Neural-network predictions for possibly hypothetical materials (not first-principles results)

compound, symmetry, system, theory, result
Mn₂PtSe₆, P-3m1, (0001) surface plane, ML-RPBE, adsorption energy of O by RPBE 2.31 eV
Sc₄As₃Se, Cmmm, (010) surface plane, ML-RPBE, adsorption energy of O by RPBE 0.01 eV
TiS₆Te, R3m, (0001) surface plane, an ML model of the study of adsorption in HSE06 (starting from r2SCAN's structures), adsorption energy of COOH by HSE06 0.22 eV
yttrium disilicide (YSi₂), P-3m1, (01-11) surface plane, an ML model of the study of adsorption in HSE06 (starting from r2SCAN's structures), adsorption energy of F by HSE06 -1.40 eV
ScTi4Mn2, Pm, (001) surface, ML-RPBE, adsorption energy of OH by RPBE -2.14 eV
BaCa₄Ge₃, P4/mmm, (211) surface plane, an ML model of the study of adsorption in HSE06 (starting from r2SCAN's structures), adsorption energy of H by HSE06 -0.67 eV
Ir₂Ti₃Cu₃, Pmmm, (112) surface plane, ML-r2SCAN, adsorption energy of O by r2SCAN -2.31 eV
CeBe2Ge2, I4/mmm, (100) surface, an ML model of the study of adsorption in HSE06 (starting from r2SCAN's structures), adsorption energy of F by HSE06 -2.10 eV
AgYTi2Te6, P-31m, (20-21) surface, an ML model of the study of adsorption in HSE06+D4 (starting from r2SCAN's structures), adsorption energy of H by HSE06+D4 0.44 eV
Hf₉Mg₃Ta₆Pt₂, I4/mmm, (102) surface plane, ML-RPBE, adsorption energy of N by RPBE -2.87 eV
FeSn, P63/mmc, (10-10) surface, ML-RPBE, adsorption energy of H by RPBE -0.40 eV
LiAg₃ZnSi₂S₇, Cc, (010) surface plane, an ML model of the study of adsorption in HSE06 (starting from r2SCAN's structures), adsorption energy of CO by HSE06 -0.38 eV
Y₇AuN₂, P4/mmm, (001) surface plane, an ML model of the study of adsorption in HSE06 (starting from r2SCAN's structures), adsorption energy of S by HSE06 -3.88 eV
LaNi₂Si, R-3m, (10-14) surface plane, ML-RPBE, adsorption energy of CO by RPBE -1.67 eV
zinc sulfide (ZnS), Fm-3m, (100) surface plane, an ML model of the study of adsorption in HSE06+D4 (starting from r2SCAN's structures), adsorption energy of CO by HSE06+D4 -0.35 eV
MgIn, R-3m, (10-14) surface plane, an ML model of the study of adsorption in HSE06 (starting from r2SCAN+rVV10's structures), adsorption energy of O by HSE06 -1.01 eV